# Neural-network predictions for known or invented materials (not simulated directly)

Compound & Symmetry & Theory & Shear modulus [GPa] \\
\hline
Co9EuB4AsH3 & P-4m2, tetragonal & ML-r²SCAN & 102 \\